ML-r2SCAN gives K3(TeO4)F (I4/mcm) a highest polar longitudinal optical phonon frequency of 846 cm-1.
ML-r2SCAN gives BeGeN₂ (Pna2₁) a highest polar longitudinal optical phonon frequency of 952 cm-1.
ML-r2SCAN predicts that TlMg(NO₂)₃ (R3) has a highest polar longitudinal optical phonon frequency of 1417 cm-1.
ML-r2SCAN and r2SCAN+rVV10 gives La₃CuAlSe₇ (C2/m) a highest polar longitudinal optical phonon frequency of 402 cm-1.